Predictions of a model fitted to DFT for materials that may not exist

According to ML-r2SCAN+rVV10, BiCuMg₂Te₄ [I4̄2m] (temperature: 300) has an isotopically pure average lattice thermal conductivity at 300 K (r2SCAN, BTE) of 2.22 W/mK.
According to ML-r2SCAN+rVV10, BiNd₆S₁₇Si₅Te₃ [P1̄] (temperature: 300) has an isotopically pure average lattice thermal conductivity at 300 K (r2SCAN, BTE) of 0.88 W/mK.
According to ML-r2SCAN, NaO₂Tb [I4₁/amd] has an isotopically pure average lattice thermal conductivity at 300 K (r2SCAN, BTE) of 6.8 W/mK.
At the ML-r2SCAN+rVV10 level, ordered W₀.₅Mo₀.₅SeS [P3m1] (temperature: 300) shows an isotopically pure average lattice thermal conductivity at 300 K (r2SCAN, BTE) of 73 W/mK.
According to ML-r2SCAN, CaSi2Al2O8 [P-1] (at 300 K) has an isotopically pure lattice thermal conductivity of 3.4 W/mK.
At the ML-r2SCAN+rVV10 level, O₇STh₂ [Pmn2₁] (at T = 300 K) shows an isotopically pure lattice thermal conductivity of 2.61 W/mK.
At the ML-r2SCAN level, Br₂FRbSn [P1̄] (at T = 300 K) shows an isotopically pure lattice thermal conductivity of 0.47 W/mK.
At the ML-r2SCAN level, O₄Sr₂Zr [Pbam] (at T = 300 K) shows an isotopically pure lattice thermal conductivity of 6.5 W/mK.